# Learned estimates of DFT results for materials that may not exist

We ran ML-HSE06 hybrid DFT on the (001) surface plane of triclinic K2MgSb(SH)S3 in P-1, triclinic (from the bulk band edges) and found that its electron affinity χ is 1.56 eV.